amorphous La29Al28Zr28Sc15 oxide / ML-r2SCAN meta-GGA (remark: a learned potential made the glass) / zero-frequency dielectric constant 19.7
Ca0.56Si0.44OxNy glass (N/(N+O) = 0.07) / ML-r2SCAN meta-GGA (remark: a learned potential made the glass) / zero-frequency dielectric constant 10.0